Learned estimates of DFT results for real and hypothetical materials (not first-principles results).

When a Ti₂O(101̄0) (P3̄m1)/NaCl(100) (Fm3̄m) Schottky contact is calculated with ML-r2SCAN+rVV10 with HSE06 band edges (remark: this method failed a lab check), the n-type Schottky barrier is 0.93 eV.
We ran ML-r2SCAN+rVV10 with HSE06 band edges on Pnma ZrPtGe(001) on Fm-3m K2Te(110) (remark: this method failed a lab check) and found that its n-type Schottky barrier is 0.63 eV.
We ran ML-r2SCAN+rVV10 with HSE06 band edges on a Pd₂Si(0001) (P6̄2m)/Te₂O₅(001) (P2₁) Schottky contact (remark: this method failed a lab check) and found that its n-type Schottky barrier is 0.51 eV.
When a Pt(111) (Fm3̄m)/Al₅C₃N(0001) (P6₃/mmc) Schottky contact is calculated with ML-r2SCAN+rVV10 with HSE06 band edges (remark: this method failed a lab check), the n-type Schottky barrier is 1.17 eV.
When a TiSb₂(101) (I4/mcm)/BN(110) (F4̄3m) Schottky contact is calculated with ML-r2SCAN+rVV10 with HSE06 band edges (remark: this method failed a lab check), the n-type Schottky barrier is 2.77 eV.
When Fm-3m Cu(111) on Fd-3m MgIn2S4(100) is calculated with ML-r2SCAN+rVV10 with HSE06 band edges (remark: this method failed a lab check), the n-type Schottky barrier is 0.34 eV.
When Fm-3m Al(100) on Pnma SrCaSn(001) is calculated with ML-r2SCAN+rVV10 with HSE06 band edges (remark: this method failed a lab check), the n-type Schottky barrier is 0.46 eV.
When P42/mnm TaO2(100) on F-43m CdTe(110) is calculated with ML-r2SCAN+rVV10 with HSE06 band edges (remark: this method failed a lab check), the n-type Schottky barrier is 0.06 eV.